Estimated by a model fitted to DFT

We ran surrogate r2SCAN+rVV10 on Mo2N(101) [I41/amd] grown on CrSi2(10-10) [P6222] (remark: this method failed a lab check: work of separation) and found that its interfacial work of separation is 5.37 J/m².
We ran surrogate r2SCAN+rVV10 on BeF2(10-10) [P3121] grown on CoO(100) [Fm-3m] and found that its interfacial work of separation is 1 J/m².